Approximate values from a learned model (not simulated directly):

With ML-r²SCAN, we obtain for TbNiGe<sub>2</sub> (space group Imma, #74) a bulk modulus of 114 GPa.

With ML-r²SCAN+rVV10 with HSE06 band edges, we obtain for the CuInSe<sub>2</sub>(110)/ZnO(0001)B heterojunction, fit 2 a valence band lineup (CuInSe<sub>2</sub> measured from ZnO) of 1.59 eV.